Estimated by a model fitted to DFT

Task: estimate the ML-r2SCAN+rVV10 result for hexagonal MoTe2 (0001) on AlSb (110).
Answer: work of separation 0.2 J/m²

Q: What does ML-r2SCAN+rVV10 give for Au (111) on LiTl (110)?
A: The work of separation is 1.8 J/m².

Task: estimate the ML-r2SCAN+rVV10 result for Nb5Si3 (110) on MgAg (100).
Answer: work of separation 2.6 J/m²

Task: estimate the ML-r2SCAN+rVV10 result for Bi (0001) on TlBiS2 (10-11) (remark: this method failed a lab check: work of separation).
Answer: work of separation 0.4 J/m²